Estimates, from a fitted model

For each compound: ML-estimated thermal conductivity [W/(m K)]; ML-estimated melting point [K]
NdRu3B1.6O0.4, 13.5, 2000
SrCs, 4.87, 550
SrFPbBiSe3, 0.67, 1200
CoGdSb, 3.66, 1600
Cu2Tb2O5, 3.21, 2000
Tb2BaSe4, 1.30, 1800
CuCr1.74Sn0.26S4, 1.90, 1400
CaGaAlS0.08Se3.92, 1.09, 1300
Cl24Fe2Rb6Re3, 0.82, 690
Pb0.85Sn0.15S (Pnma), 0.65, 1100
Cu0.6375Sb0.1125Ag0.2InTe2, 1.33, 960
PdYZr, 8.3, 1500
Zn0.87Be0.13Se, 4.78, 1600
SnAl2Na2Se6, 0.94, 910
Ge0.1W0.9N0.98, 14.9, 2200
ZnSnP1.8As0.2, 4.26, 1100
Ba0.984Ca1.008Ga0.003Fe0.005C2O6, 1.91, 1300
Y4Si3O12, 4.83, 2200
VNaH2Te4, 1.12, 580
HoSb0.95P0.05, 11.6, 2400
Sn4GeH12O3, 1.66, 380
Ca1.004Mg0.982Fe0.011Mn0.003C2S0.75O5.25, 4.31, 1100
AgGa4LiTe4S3, 0.84, 1100
Ca4Zr3Ge5O20, 2.96, 1900